Cu3PSe4 (space group Pmn21), Ca on Se's site, in the growth that favours it most; ML-r2SCAN with HSE06 band edges (remark: further charges may be stable); charge-state -1 formation energy (EF at the VB maximum): 3.34 eV
yttrium oxide fluoride (YOF) (space group R3̄m), Mg dopant on an Y site, under the most favorable growth conditions for the defect; ML-r2SCAN with HSE06 band edges (remark: further charges may be stable); charge-state -1 formation energy (EF at the VB maximum): 3.83 eV